formula & symmetry & case & theory & work function φ [eV] \\
\hline
CuAsS(011) surface & Pnma & - & ML-r2SCAN+rVV10 & 5.16 \\
silver mercury oxide (AgHgO$_{2}$) & C2/m & (10$\bar{1}$) facet & ML-DFT (r2SCAN) & 5.52 \\
intermetallic V$_{6}$Rh$_{5}$Pd(001) surface & P2/m & - & ML-DFT (r2SCAN) & 4.52 \\
La2Fe6Ni19Ag2Rh3 & C2/m & (510) surface & ML-DFT (r2SCAN) & 4.28 \\